These calculated values have been blurred a little, so none is exact

{"compound": "Hf0.5Zr0.5O2 in hafnia's polar orthorhombic form, with Hf and Zr in alternate (001) planes", "system": "Sc on the Hf sublattice paired with a single La atom replacing Zr at nearest-neighbour distance", "method": "approximate HSE06", "pair binding energy (La_Zr(0) + Sc_Hf(0) → La_Zr–Sc_Hf(0)) [eV]": 1.05}
{"compound": "4H-SiC", "system": "single P atom replacing C adjacent to substitutional Sc on the Si site", "method": "approximate HSE06", "binding energy of the +1 complex [eV]": 0.36}
{"compound": "HfO2", "space_group": "Pca21", "system": "1NN complex of La on the Hf sublattice with the H_i defect", "method": "approximate HSE06", "reaction energy gain for La_Hf(0) + H_i(+1) → La_Hf–H_i(+1) [eV]": 0.27}
{"compound": "θ-Al2O3", "system": "Ar(i), q = 0", "method": "approximate r2SCAN", "energy barrier for diffusion (excluding formation) (along [0 1 0]) [eV]": 0.25}
{"compound": "wurtzite ZnO", "system": "Li on the Zn sublattice next to the V_O defect", "method": "approximate HSE06", "remark": "a level of Li_Zn(0) may be missing; Li_Zn probably holds its hole too weakly here", "neutral binding energy [eV]": 2.1}
{"compound": "baddeleyite (ZrO2)", "system": "one H atom in an interstitial position with the O_i defect as its nearest neighbour", "method": "approximate HSE06", "binding energy (positive if they attract) (H_i(-1) + O_i(-2) → H_i–O_i(-3)) [eV]": -0.16}
{"compound": "Si2N2O", "space_group": "Cmc21", "system": "nearest-neighbor pair of the silicon vacancy and substitutional fluorine on the oxygen sublattice", "method": "approximate HSE06", "remark": "the host may rearrange around F_O–v_Si(0)", "0/-1 charge-state transition energy above the VBM [eV]": 2.51}
{"compound": "diamond cubic Si", "system": "zinc substituting for silicon paired with an extra, interstitial oxygen atom", "method": "approximate HSE06", "equilibrium binding energy at mid-gap [eV]": 0.43}
{"compound": "Au", "space_group": "Fm-3m", "system": "interstitial He diffusion, fcc", "method": "approximate r2SCAN", "remark": "The final single points moved r2SCAN's barrier by -0.08 eV, so it depends on the k-points, or on which electronic state a run finds", "migration energy (in all three dimensions) [eV]": 0.17}
{"compound": "SiGe", "system": "Zr on interstitial sites in the 0 charge state, ordered zinc-blende, unpaired electrons: 2", "method": "approximate r2SCAN", "kinetic barrier to long-range diffusion (in all three dimensions) [eV]": 1.9}
{"compound": "hexagonal La2O3", "system": "La vacancy immediately neighbouring N occupying one O site", "method": "approximate HSE06", "remark": "the host may rearrange around N_O–v_La(0); the host may rearrange around N_O(+3); N_O(+3) may not be converged", "association energy for N_O(+3) + v_La(-3) → N_O–v_La(0) [eV]": 3.03}
{"compound": "wurtzite AlN", "system": "Sc replacing an Al atom beside Hf replacing an Al atom", "method": "approximate HSE06", "neutral-state association energy [eV]": 0.22}
{"compound": "β-Ga2O3", "system": "zinc substituting for gallium beside a magnesium atom occupying a gallium site", "method": "approximate HSE06", "binding energy of the neutral pair [eV]": 0.56}
{"compound": "α-quartz SiO2", "space_group": "P3221", "system": "P on Si's site next to S on O's site", "method": "approximate HSE06", "fixed-charge binding energy (q = -1) [eV]": 1.44}
{"compound": "YF3", "system": "interstitial Na with charge +1, orthorhombic", "method": "approximate r2SCAN", "migration barrier (along [0 1 0]) [eV]": 0.85}
{"compound": "WC-type TaN", "system": "O_N bound to a nearest-neighbour N vacancy", "method": "approximate r2SCAN", "migration barrier (within the (0 0 1) plane) [eV]": 3.63}